Surrogate-model predictions

Crystal; Functional; Remark; Work of separation [J/m²]
cubic PrHg (110) deposited on hexagonal Tc (101̄0); ML-r²SCAN+rVV10; -; 3.05
R-3m Bi(0001) on Pnnm CrB4(101); ML-r²SCAN+rVV10; -; 1.06
TiSi₂ (001) [Cmcm] deposited on hexagonal CdBr₂ (0001); ML-r²SCAN+rVV10; this method failed a lab check: work of separation; 0.3
tetragonal Ti₅Te₄ (110) deposited on orthorhombic GeSe (100); ML-r²SCAN+rVV10; this method failed a lab check: work of separation; 0.53
hexagonal Y₅Ge₃ (101̄0) deposited on tetragonal In (110); ML-r²SCAN+rVV10; -; 2.08
V(110) on MgB-ended MgB2(10−14) (aluminium diboride structure); ML-r²SCAN+rVV10; this method has passed no lab check, and failed one on pairs that react; 3.82
cubic LiBr (100) deposited on rhombohedral ZnSnF₆ (011̄2); ML-r²SCAN+rVV10; -; 0.37
cubic Co₂MnSn (100) deposited on tetragonal V₈N (110); ML-r²SCAN+rVV10; -; 4.95
Al₃Sc (111)/ScPO₄ (100) stack; ML-r²SCAN+rVV10; this method failed a lab check: a work of adhesion's change between two substrates; 0.67
cubic LaMg₂ (111) deposited on cubic Rh (100); ML-r²SCAN+rVV10; -; 4.23
R-3m B13C2(0001) on P63/mmc V2GaC(0001); ML-r²SCAN+rVV10; -; 5.45
Pnma IrGe(001) on Cmcm InBr(010); ML-r²SCAN+rVV10; this method failed a lab check: work of separation; 0.98
cubic Nb (110) deposited on orthorhombic BaCu₄S₃ (021); ML-r²SCAN+rVV10; this method failed a lab check: work of separation; 2.73
tetragonal Sn (101) deposited on monoclinic As₂Te₃ (201); ML-r²SCAN+rVV10; this method failed a lab check: work of separation; 0.42
cubic ZrMo₂ (110) deposited on cubic ScRh₃ (100); ML-r²SCAN+rVV10; -; 5.46
hexagonal YCo₅ (0001) deposited on TiSi₂ (010) [Cmcm]; ML-r²SCAN+rVV10; -; 4.53
cubic HfRu (110) deposited on trigonal CaMg₂As₂ (101̄1); ML-r²SCAN+rVV10; this method failed a lab check: work of separation; 1.35
Fm-3m Pt(110) on P-3m1 Pr2O2S(01-11); ML-r²SCAN+rVV10; this method failed a lab check: work of separation; 1.84
tetragonal CoPt (100) deposited on tetragonal Fe₂B (211); ML-r²SCAN+rVV10; -; 4.23
orthorhombic ZrGe (001) deposited on tetragonal Ti₅Te₄ (100); ML-r²SCAN+rVV10; -; 1.05
Fm-3m PbSe(111) on P-3m1 BaMg2P2(0001); ML-r²SCAN+rVV10; -; 0.84
cubic CaSe (100) deposited on hexagonal SrAgP (101̄0); ML-r²SCAN+rVV10; -; 0.7
Fm-3m ThSe(100) on P63/mmc InSe(0001); ML-r²SCAN+rVV10; this method failed a lab check: work of separation; 0.46
P42/mnm TiO2(100) on R-3m RbTmS2(10-14); ML-r²SCAN+rVV10; -; 0.7